Task: estimate the ML-r2SCAN+rVV10 with HSE06 band edges result for a native Ag interstitial in SrAg2Se2 (space group R-3m) (in the growth that favours it most) (remark: further charges may be stable).
Answer: formation energy for E_F in the middle of the band gap 0.70 eV

Q: What does ML-r2SCAN give for Sc2HfTeO8 (space group C2) (remark: without LO-TO splitting)?
A: The highest-frequency Γ mode without LO–TO splitting is 761 cm^-1.

Q: What does ML-r2SCAN give for KC3Se5N4H (space group P-1) (remark: without LO-TO splitting)?
A: The highest-frequency Γ mode without LO–TO splitting is 3145 cm^-1.

Task: estimate the ML-r2SCAN result for Zr3TiC4 (space group C2/m).
Answer: modulus of elasticity in shear 175 GPa

Q: What does ML-r2SCAN with HSE06's shift give for amorphous Si81W19 oxynitride with 79% N (remark: a learned potential made the glass; this method failed a lab check)?
A: The estimated optical band gap (Tauc) is 3.47 eV.

Task: estimate the ML-r2SCAN+rVV10 result for Na(110) bonded to anti-CdI2-structured Nb2C(01−12) (remark: this method failed a lab check).
Answer: separation work 1.26 J/m²

Task: estimate the ML-r2SCAN+rVV10 with HSE06 band edges result for a N atom occupying a Te lattice site in InTe (space group R3m) (in the growth that favours it most) (remark: further charges may be stable).
Answer: formation energy for E_F in the middle of the band gap 2.17 eV

Task: estimate the ML-r2SCAN result for amorphous Al83Nb13Zr4 oxide (remark: a learned potential made the glass).
Answer: static dielectric constant 11.0

Task: estimate the ML-r2SCAN result for YGa on InGaP2(001).
Answer: specific interface energy γ_i -0.90 J/m²

Q: What does ML-r2SCAN+D3 give for glassy arsenic-tellurium-selenium (18 at.% As, 27 at.% Te and 55 at.% Se) (remark: a learned potential made the glass)?
A: The formation energy E_f is 0.04 eV per atom.

Task: estimate the ML-r2SCAN result for amorphous Al55Si45 oxynitride with 31% N (remark: a learned potential made the glass).
Answer: static dielectric constant 7.7

Q: What does ML-r2SCAN give for the (102) surface plane of VMnB2 (space group Pnma)?
A: The surface formation energy is 3.14 J/m².